Surrogate-model predictions

We ran ML-estimated r2SCAN+rVV10 on the Fm-3m NaF(100)/P4_2/mnm MgH2(101) interface and found that its ideal work of separation is 0.4 J m⁻².